# A fitted model's guesses for materials that may not exist (not simulated directly)

formula & method & remark & predicted Tauc gap [eV] \\
\hline
amorphous Hf40Zr24La25Sc11 oxide & ML-r2SCAN with HSE06's shift & a learned potential made the glass; this method failed a lab check & 5.3 \\
Si$_{0.75}$Zn$_{0.16}$Ta$_{0.09}$O$_{0.942}$N$_{0.628}$ glass & ML-r2SCAN with HSE06's shift & a learned potential made the glass; this method failed a lab check & 4.1 \\